Surrogate-model predictions

ceria (CeO2) (Fm-3m), Sn on Ce's site next to Sn on Ce's site by estimated HSE (remark: shallow levels aren't counted) → trap level E_t − E_v (+/0) 0.67 eV
cubic calcium fluoride, carbon–silicon defect pair (C_Ca–Si_Ca) by estimated HSE → binding energy of the complex ((C_Ca–Si_Ca) (q = -6) from C_Ca (q = -4) + Si_Ca (q = -2), positive means attraction) 1.37 eV
monoclinic zirconium dioxide (P21/c), niobium–nickel defect pair (Nb_Zr–Ni_i) by surrogate HSE → binding energy of the complex ((Nb_Zr–Ni_i) (q = +2) from Nb_Zr (q = +1) + Ni_i (q = +1), positive means attraction) -0.05 eV
ZnO (P63mc), Ge migration by the vacancy mechanism, wurtzite, on Zn's site, paired with a vacancy of Zn, charge 0 by ML-r²SCAN → migration barrier 1.7 eV
hexagonal lanthana, tin–fluorine defect pair (Sn_La–F_i) by ML-estimated HSE → binding energy of the complex (Fermi energy at the conduction band edge, positive means attraction) 0 eV
α-aluminum oxide (R-3c), iron–iron defect pair (Fe_Al–Fe_Al) by estimated HSE (remark: shallow levels aren't counted) → trap level E_t − E_v (2−/3−) 7.8 eV
bixbyite yttria, germanium–lutetium defect pair (Ge_Y–Lu_Y) by ML-predicted HSE (remark: shallow levels aren't counted) → trap level E_t − E_v (2+/+) 0.41 eV
zinc-blende indium phosphide (F-43m), Ru_i diffusion, doubly positive by ML-estimated r²SCAN → migration barrier 1.37 eV
wurtzite gallium nitride (P63mc), carbon–copper defect pair (C_Ga–Cu_i) by estimated HSE → binding energy of the complex (Fermi energy at the valence band edge, positive means attraction) 0.26 eV
monoclinic HfO2 (P21/c), Li on Hf's site next to Lu on Hf's site by ML-predicted HSE (remark: shallow levels aren't counted) → trap level E_t − E_v (−/2−) 1.42 eV
HZO (Pc), beryllium–lithium defect pair (Be_Hf–Li_Zr), an ordered alloy by ML-HSE → binding energy of the complex ((Be_Hf–Li_Zr) (q = -1) from Be_Hf (q = 0) + Li_Zr (q = -1), positive means attraction) 1.68 eV
CuAu-type InGaAs2, chlorine–titanium defect pair (Cl_As–Ti_Ga), an ordered alloy by ML-predicted HSE → binding energy of the complex ((Cl_As–Ti_Ga) (q = +3) from Cl_As (q = +2) + Ti_Ga (q = +1), positive means attraction) -0.51 eV
α-tin monoxide, sulfur–sulfur defect pair (S_O–S_O) by ML-estimated HSE → binding energy of the complex (neutral pair from neutral constituents, positive means attraction) 0.06 eV
antiferrodistortive STO, copper–lanthanum defect pair (Cu_Ti–La_Sr) by ML-HSE (remark: shallow levels aren't counted) → trap level E_t − E_v (0/−) 1.36 eV
zinc-blende gallium arsenide (F-43m), iron–tin defect pair (Fe_Ga–Sn_Ga) by ML-HSE (remark: shallow levels aren't counted) → trap level E_t − E_v (+/0) 0.22 eV
hexagonal boron nitride, magnesium–phosphorus defect pair (Mg_B–P_N) by ML-HSE → binding energy of the complex ((Mg_B–P_N) (q = 0) from Mg_B (q = 0) + P_N (q = 0), positive means attraction) 1.41 eV
IGZO (P2/m), iron–oxygen defect pair (Fe_In–O_i), an ordered alloy by ML-predicted HSE → binding energy of the complex ((Fe_In–O_i) (q = -1) from Fe_In (q = -1) + O_i (q = 0), positive means attraction) 0.45 eV
4H-SiC (P63mc), Be on Si's site next to interstitial N by ML-HSE (remark: shallow levels aren't counted) → trap level E_t − E_v (+/0) 0.78 eV
Si2N2O (Cmc21), Ge on Si's site next to O on N's site by estimated HSE (remark: shallow levels aren't counted) → trap level E_t − E_v (−/3−) 6.51 eV
wurtzite aluminum nitride (P63mc), missing nitrogen atom complexed with vanadium in an interstitial position by ML-estimated HSE → binding energy of the complex ((v_N–vanadium_i) (q = +4) from v_N (q = +1) + vanadium_i (q = +3), positive means attraction) -0.97 eV
c-silicon, phosphorus–sodium defect pair (P_Si–Na_i) by surrogate HSE → binding energy of the complex ((P_Si–Na_i) (q = +2) from P_Si (q = +1) + Na_i (q = +1), positive means attraction) -0.54 eV
cassiterite (tin dioxide), potassium–tantalum defect pair (K_Sn–Ta_Sn) by estimated HSE → binding energy of the complex ((K_Sn–Ta_Sn) (q = +1) from K_Sn (q = 0) + Ta_Sn (q = +1), positive means attraction) 0.72 eV
diamond-cubic germanium, platinum–germanium defect pair (Pt_Ge–Ge_i) by ML-HSE → binding energy of the complex (neutral pair from neutral constituents, positive means attraction) 1.95 eV
cuprite copper(I) oxide, vacancy–chromium defect pair (v_Cu–Cr_i) by surrogate HSE → binding energy of the complex (neutral pair from neutral constituents, positive means attraction) 3.19 eV
zircon (ZrSiO4), aluminum–strontium defect pair (Al_Si–Sr_Si) by surrogate HSE → binding energy of the complex ((Al_Si–Sr_Si) (q = -2) from Al_Si (q = -1) + Sr_Si (q = -1), positive means attraction) -0.03 eV
zinc-blende cadmium telluride (F-43m), lithium–titanium defect pair (Li_Cd–Ti_Cd) by ML-estimated HSE (remark: shallow levels aren't counted) → trap level E_t − E_v (0/−) 1.15 eV
rutile titanium dioxide (P42/mnm), manganese–vacancy defect pair (Mn_Ti–v_O) by surrogate HSE (remark: shallow levels aren't counted) → trap level E_t − E_v (3+/2+) 0.84 eV
β-silicon nitride (P63/m), S_i diffusion, doubly positive by ML-predicted r²SCAN → migration barrier 0.66 eV
beta-gallium(III) oxide, carbon–vacancy defect pair (C_O–v_Ga) by ML-HSE (remark: shallow levels aren't counted) → trap level E_t − E_v (5+/4+) 1.5 eV
α-quartz silica, beryllium–lithium defect pair (Be_Si–Li_i) by ML-predicted HSE (remark: shallow levels aren't counted) → trap level E_t − E_v (+/0) 0.83 eV
hafnon (hafnium silicate), magnesium–tungsten defect pair (Mg_Hf–W_Si) by ML-HSE → binding energy of the complex ((Mg_Hf–W_Si) (q = 0) from Mg_Hf (q = -2) + W_Si (q = +2), positive means attraction) 1.77 eV
wurtzite BeO (P63mc), Y on Be's site next to interstitial Na by ML-estimated HSE → binding energy of the complex (neutral pair from neutral constituents, positive means attraction) 3.09 eV